Estimates, from a fitted model

# ML-estimated mean atomic volume [Å³]; ML-estimated Debye characteristic temperature [K]
Te4IH4O6F | 15.47 208
C2S2N2O | 17.13 204
GeSb2H5SBr | 19.48 171
BaPd1.6Zr0.4P2 | 20.5 272
TaRh | 15.37 312
thionyl difluoride (SOF2) | 16.27 159
C2H4SePbO3F (C2/c) | 11.86 235
K2HgGeSe4 | 27.6 163
RbBeGeAs2 | 24.0 254
PrFe0.15PRu0.85S | 19.22 340
K5GeP3 | 29.9 232
K4MgW3S12 | 26.2 186
Sr3Zn2As4 | 25.1 272
KTiSe4 (P2_1/c) | 27.0 181
SrScAgS3 | 21.2 294
DyMgZn | 22.9 257